At the ML-PBEsol level, YRu2RhGa4 (R-3m) shows a heat of formation of -0.5 eV atom⁻¹. At the ML-r²SCAN level, TiCr2Pt2Rh20 (I4/mmm) shows a predicted energy gap of 0.0 eV. At the ML-r2SCAN+rVV10 with HSE06 band edges level, I4/mmm Sr4P2O(101) deposited on I-42d CuGaS2(103) shows a valence-band offset (Sr4P2O minus CuGaS2) of 0.3 eV. According to ML-r2SCAN+rVV10, a stack of two Al2Ge4O11 monolayers (remark: this method failed a lab check) has an ideal work of separation of 0.33 J m-2. At the ML-r²SCAN level, La2Zr3N6 (C2/m) (remark: without LO-TO splitting) shows a maximum zone-center phonon frequency (no LO-TO splitting) of 662 1/cm. At the ML-HSE06 level, amorphous silicon lanthanum oxynitride (Si0.55La0.45O1.121N0.436) (remark: a learned potential made the glass) shows a predicted electronic gap counting tail states of 4.3 eV. At the ML-r2SCAN+rVV10 level, monolayer Bi2Te3 on NbSe2 shows a Wad (unrelaxed) of 0.3 J m-2. At the ML-r²SCAN level, amorphous Sb23Al15Se62 (remark: a learned potential made the glass) shows a static k value of 19. According to ML-r²SCAN, the (001) facet of Ca2La9Si2Ru4 (P4/mmm) has a WF of 2.6 eV. At the ML-r2SCAN+rVV10 level, monolayer phosphorene on NiTe2 shows a Wad (unrelaxed) of 0.3 J m-2. According to ML-r2SCAN+rVV10, a Pm-3m ScPd3(100)/P3121 Te(10-10) stack (remark: this method failed a lab check) has a work of separation W_sep of 2.2 J m-2. At the ML-r²SCAN level, the (0001) facet of IrZn2Ga (P63/mmc) shows an E_surf of 1.1 J m-2. At the ML-r²SCAN level, Ga as a dilute alloying solute in hcp molybdenum shows a dissolution energy from the elemental solute of -0.3 eV. According to ML-RPBE, the (101) surface of PrAu2P2 (I4/mmm) has an Ead of O using RPBE of -0.1 eV. According to ML-r2SCAN+rVV10 with HSE06 band edges, P63/mmc InSe(0001) deposited on F-43m GaN(110) has a valence-band offset (InSe minus GaN) of 0.6 eV. At the ML-RPBE level, the (110) surface of C3H3O2Br (Cmc21) shows an Ead of O using RPBE of 2.5 eV.